Estimated by a model fitted to DFT

Ru(0001) (P63/mmc)/Ca(100) (Fm-3m) was studied in ML-predicted r2SCAN+rVV10, where its W_sep equals 2.44 J/m^2.